crystal  space group  system  theory  remark  result
a-S50Sb8Se29Si13  -  -  ML-r2SCAN with HSE06's shift  a learned potential made the glass; this method failed a lab check  predicted Tauc gap energy ET 1.80 eV
MoN5W2  #157  (10-10) surface  ML-r2SCAN  -  specific surface energy 2.71 J m-2
AlBa3GeLaO8  #11  -  ML-r2SCAN  -  compression modulus 83 GPa
GaGe3Ni4  #146  -  ML-r2SCAN  -  compression modulus 158 GPa